Every entry in this file is a machine-learned estimate of what the listed functional would return, not a calculated or measured result. Some random noise has been added.

The work of separation for ruthenium diboride-type RuB2(110) coated with Sb(0001), with S at an areal density of 3.8 nm^-2 at the boundary (remark: not checked against measurements), according to ML-predicted r2SCAN, is about 0.0 J/m².
We report the ML-predicted r2SCAN work of separation (relaxed separated slabs minus the joined interface, per unit area, with the impurity on its preferred side) for a layer of CuAu(101) on a substrate of MoO2(-101) (tugarinovite structure) with Ti impurities at 1.0e15 cm⁻² sandwiched between them (remark: not checked against measurements) as about 1.8 J/m².
At the ML-predicted r2SCAN level, the work of separation after relaxation for Sn(100) bonded to lithium niobate-type LiNbO3(11-20) with C at an areal density of 3.3 nm^-2 in between (remark: not checked against measurements) is about 0.4 J/m².
In this work, the work of separation after relaxation for an interface holding F at 0.38 monolayer coverage between Re(0001) and MgO(110) (rock salt structure) (remark: not checked against measurements) at the ML-predicted r2SCAN level is 1.9 J/m2.
Density functional theory with ML-predicted r2SCAN+rVV10 puts the relaxed interfacial work of separation for the Os(0001)/β-gallia-type Ga2O3(100) junction incorporating Si at 14.2 atoms per nm² (remark: this method failed a lab check: a work of adhesion's change between two substrates) at about 0.40 J/m2.
If ML-predicted r2SCAN+rVV10 is used for Al3Sc(111) bonded to WSi2(001) (molybdenum disilicide structure) with Cl at a dose of 1.3e15 cm^-2 in between (remark: this method has passed no lab check, and failed one on pairs that react), the resulting relaxed work of separation (cost per unit area of detaching the film, with the impurity on the more favourable face) is 1.33 J/m2.
The ML-predicted r2SCAN+rVV10 data give the separation energy per unit area (after relaxation, impurity kept on the side that minimizes the energy) for the Cr(110)/Ti-ended Mn5Si3-type Ti5Si3(0001) interface after the addition of N impurities at 2.1e14 cm⁻² (remark: this method has passed no lab check, and failed one on pairs that react) as about 2.7 J/m2.
In the ML-predicted r2SCAN+rVV10 description of AgMg(110) deposited over F at a coverage of 0.42 ML on Mg-ended MgB2(0001) (aluminium diboride structure) (remark: this method has passed no lab check, and failed one on pairs that react), the interfacial work of separation is about 1.1 J/m².
Here the impurity-modified work of separation for Pd(111) deposited over H at a dose of 1.0e15 cm^-2 on spinel-type MgAl2O4(001) (remark: not checked against measurements) is given by ML-predicted r2SCAN as 0.4 J/m2.
The value we adopt for the ML-predicted r2SCAN+rVV10 work of separation (relaxed, with the impurity staying on whichever surface gives the lower energy) of an interface holding Cl at a dose of 6.6e14 cm^-2 between NiAl(110) and TiO2-ended cubic perovskite-type SrTiO3(001) (remark: this method failed a lab check: a work of adhesion's change between two substrates) is about 0.9 J/m2.
The work of separation after relaxation that ML-predicted r2SCAN+rVV10 assigns to Ti2N(101) (anti-rutile structure) covered first with B at 1.22 monolayer coverage and then with La(111) (remark: this method has passed no lab check, and failed one on pairs that react) is 3.39 J/m2.
For the work of separation (relaxed, with the impurity staying on whichever surface gives the lower energy) of the Rh(111)/HfO2(001) (tetragonal zirconia structure) boundary decorated with 6.5e14 atoms/cm² of Cr (remark: not checked against measurements), ML-predicted r2SCAN yields 1.8 J/m2.
